Estimates for ideal, clean interfaces

When cubic PtAl(100) deposited on orthorhombic P(010) is calculated with ML-r²SCAN+rVV10 (remark: this method failed a lab check: work of separation), the work of separation is 1.11 J m⁻². When cubic FeSi(110) deposited on cubic BaS(100) is calculated with ML-r²SCAN+rVV10, the work of separation is 0.85 J m⁻².